Machine-learning estimates, not calculations

Task: estimate the surrogate HSE06 result for Cu in an interstitial position neighboring vanadium in an interstitial position in alpha-alumina (R-3c) (remark: shallow levels aren't counted).
Answer: transition level below conduction band (+6/+5) 7.99 eV

Q: What does surrogate HSE06 give for a complex of a Fe atom occupying a Si site and interstitial O in α-quartz SiO2 (remark: shallow levels aren't counted)?
A: The depth of the -2/-3 level below the CBM is 2.27 eV.

Q: What does ML-HSE06 give for Ag on Si's site next to Ag on Si's site in silicon (remark: shallow levels aren't counted)?
A: The ε(-1/-2) measured down from the conduction band edge is 0.09 eV.

Task: estimate the ML-HSE06 result for Cl on O's site next to Se on O's site in cubic Y2O3 (remark: shallow levels aren't counted).
Answer: distance of the +5/+4 level below the conduction band 5.5 eV

Q: What does surrogate HSE06 give for Al on Ge's site next to interstitial Ni in rutile GeO2 (remark: shallow levels aren't counted)?
A: The 0/-1 thermodynamic level below the CBM is 0.24 eV.

Task: estimate the ML-estimated HSE06 result for the B_In substitutional defect next to a vacant P site in zinc-blende InP (F-43m) (remark: shallow levels aren't counted).
Answer: transition level below conduction band (+3/+1) 0.98 eV

Q: What does ML-estimated HSE06 give for La on Hf's site next to Re on Hf's site in hafnon (HfSiO4) (remark: shallow levels aren't counted)?
A: The charge transition level (-3/-4) below the conduction band minimum is 0.39 eV.

Q: What does ML-predicted HSE06 give for the nearest-neighbour pair of Co substituting for C and substitutional Cl on the C site in 4H-SiC (remark: shallow levels aren't counted)?
A: The +3/+2 level below the conduction band minimum is 2.57 eV.

Q: What does ML-HSE06 give for a complex of Al at a Ga site and a C_i interstitial in beta-Ga2O3 (C2/m) (remark: shallow levels aren't counted)?
A: The transition level below conduction band (+1/0) is 0.84 eV.

Task: estimate the ML-predicted HSE06 result for the nearest-neighbour configuration of Sn substituting for Al and the Fe_Al substitutional defect in w-AlN (remark: shallow levels aren't counted).
Answer: +1/0 transition level relative to the CBM (downward) 2.85 eV

Task: estimate the ML-predicted HSE06 result for the Si_N-Sn_Si pair in β-Si3N4 (remark: shallow levels aren't counted).
Answer: CBM-referenced depth of ε(+1/-1) 3.16 eV